Compound	Space group	Theory	Result
ZnNbRhIr	#216	ML-r2SCAN meta-GGA	E_f -0.5 eV/atom
CrRu2Rh2	Cmcm	ML-r2SCAN meta-GGA	E_f 0.0 eV/atom
SrSiO3 (10-1)/Sr2PdO3 (001) interface	-	ML-r²SCAN+rVV10 with HSE06 band edges	valence band discontinuity ΔEv (positive if higher in SrSiO3) -3.2 eV
Mn3Al2VCu5	#12	ML-r2SCAN meta-GGA	predicted VBM–CBM gap 0.0 eV